# Machine-learning estimates for possibly hypothetical materials

Calculations on monoclinic Rb2YLaTe4 (P2/m) with ML-r2SCAN+rVV10 yield a hole effective mass of 0.66 m_e.

With ML-r2SCAN with HSE06 band edges, we obtain for c-BN(001) covered by Y3Si5 (remark: this method failed a lab check) an electron barrier height of 3.31 eV.

Calculations on Cr on Al's site in AlV3O9 (C2/c) with ML-r2SCAN with HSE06 band edges (remark: further charges may be stable) yield an E(1+/0) - E_VBM of 1.96 eV.

With ML-r²SCAN, we obtain for tetragonal Sc2RuGaC (P4/mmm) an estimated electronic band gap of 0.00 eV.

Calculations on triclinic C2H15MgNO11S(010) (P-1) with ML-r2SCAN+rVV10 yield a valence band maximum below the vacuum level of 6.58 eV.

Calculations on NaNbO3/PbSn0.5Ti0.5O3 on Ca0.5Pb0.5Zr0.5Ge0.5O3(001) with an ML model of a dielectric-dependent hybrid+SOC (remark: this method failed a lab check) yield a conduction-band offset (PbSn0.5Ti0.5O3 minus NaNbO3) of 0.71 eV.

Calculations on KBrO3 (P4332) with ML-r2SCAN+rVV10 yield an E_f of -0.66 eV per atom.

With ML-evGW0, we obtain for rhombohedral LiAl(CS3)2 (R-3) an estimated electronic band gap of 3.95 eV.

Calculations on amorphous B96Sr4 oxide with ML-r2SCAN+rVV10 (remark: a learned potential made the glass) yield a formation energy per atom of -2.61 eV per atom.

With ML-r2SCAN with HSE06 band edges, we obtain for 4H-SiC(000-1) covered by PtSn2 (remark: this method failed a lab check) an electron barrier height of 1.32 eV.

Calculations on monoclinic KCa2Nb3Si2O14 (P2_1) with ML-r²SCAN yield a bulk modulus B_0 of 98 GPa.

Calculations on CuZnSnO4 (Imma) with ML-r2SCAN and HSE06 yield a static dielectric constant of 9.8.